Estimates, from a fitted model

Table. ML-estimated highest optical mode frequency [cm⁻¹].
CuGeP$_{2}$O$_{6}$: 1142
Cs$_{0.9114}$Rb$_{0.0186}$Cu$_{3}$Se$_{3}$: 233
BaHBrO4: 1615
MgSi2NiB18: 1062
Ag$_{1.96}$Ce$_{0.03}$La$_{0.97}$: 143
NbSSi: 425
CrCa$_{2}$O$_{4}$: 674
MgPdCl6: 394
LuSb2ClP4: 416
Re$_{2}$MnCsF$_{17}$: 837
CrFeCa$_{2}$O$_{6}$: 737
VGe2: 288
EuFe3I11: 236
NiTeMoO$_{7}$: 933
ZnGePbSe$_{4}$: 283
HoSrMnH12: 1995